Approximate values from a learned model for possibly hypothetical materials

Within ML-r²SCAN, ZnTe(110) with a ZrIr2 overlayer is found to have an interfacial energy of 0.92 J m-2. Within ML-r²SCAN, ZnS(110) with a GdB6 overlayer is found to have an interfacial energy of 0.43 J m-2. Within ML-r²SCAN, c-BN(001) with a LaSi overlayer is found to have an interfacial energy of 3.00 J m-2. Within ML-r²SCAN, β-Ga2O3(100) with a GdSi overlayer is found to have an interfacial energy of -3.33 J m-2. In2AsP(110) with an ErSb overlayer was studied in ML-r²SCAN, where its interfacial energy equals -0.04 J m-2. RuSb on CdTe(110) was studied in ML-r²SCAN, where its interfacial energy equals 0.69 J m-2. Si(001) with an Er5Si3 overlayer, with interfacial Ga was studied in ML-r²SCAN, where its interfacial energy equals 0.48 J m-2. VNi2 on Ge(111) was studied in ML-r²SCAN, where its interfacial energy equals 0.53 J m-2. Within ML-r²SCAN, V2H on InGaAs2(001) is found to have an interfacial energy of 0.69 J m-2. Within ML-r²SCAN, AlAs(110) with a Ru2B3 overlayer is found to have an interfacial energy of 1.29 J m-2. AlGaN2(000-1) with a Rh2Sb overlayer was studied in ML-r²SCAN, where its interfacial energy equals 2.14 J m-2. Within ML-r²SCAN, ZnSe(001) with a TiNi overlayer is found to have an interfacial energy of 0.20 J m-2. Within ML-r²SCAN, c-BN(110) with a VRh3 overlayer is found to have an interfacial energy of 3.77 J m-2. Within ML-r²SCAN, Ti2AlN on ZnO(000-1) is found to have an interfacial energy of -4.64 J m-2. β-Ga2O3(100) with a LaGe overlayer was studied in ML-r²SCAN, where its interfacial energy equals -3.47 J m-2. Within ML-r²SCAN, AlAs(001) with a Pt7Cu overlayer is found to have an interfacial energy of -0.94 J m-2. Within ML-r²SCAN, Ge(111) with a VIr overlayer is found to have an interfacial energy of 0.90 J m-2. InAs(001) with a ScGa2 overlayer was studied in ML-r²SCAN, where its interfacial energy equals 0.21 J m-2. NiGe on InGaP2(110) was studied in ML-r²SCAN, where its interfacial energy equals 0.97 J m-2. Si(111) with a ZrBi overlayer was studied in ML-r²SCAN, where its interfacial energy equals 0.33 J m-2. Within ML-r²SCAN, Si(110) with a NiAl overlayer is found to have an interfacial energy of 1.00 J m-2. Within ML-r²SCAN, Si(110) with a HfC overlayer is found to have an interfacial energy of 1.10 J m-2. CdZnTe2(001) with a Pt7Cu overlayer was studied in ML-r²SCAN, where its interfacial energy equals 0.52 J m-2. Within ML-r²SCAN, WP2 on AlGaAs2(001) is found to have an interfacial energy of 1.54 J m-2. Within ML-r²SCAN, GaP(001) with a MoNi3 overlayer is found to have an interfacial energy of 0.56 J m-2. Within ML-r²SCAN, Pd3Pb on diamond(110) is found to have an interfacial energy of 4.62 J m-2. TaV2 on Si(111), with segregated Te was studied in ML-r²SCAN, where its interfacial energy equals 0.23 J m-2. Within ML-r²SCAN, CdS(0001) with a Pt2Ga3 overlayer is found to have an interfacial energy of 0.69 J m-2. GaAs(110) with a Ti2AlC overlayer was studied in ML-r²SCAN, where its interfacial energy equals -0.16 J m-2. GaAs(001) with a LaZn overlayer was studied in ML-r²SCAN, where its interfacial energy equals -1.90 J m-2. β-Ga2O3(-201) with a ZrPd3 overlayer was studied in ML-r²SCAN, where its interfacial energy equals 0.08 J m-2. Within ML-r²SCAN, ScRu on 6H-SiC(000-1) is found to have an interfacial energy of 1.13 J m-2.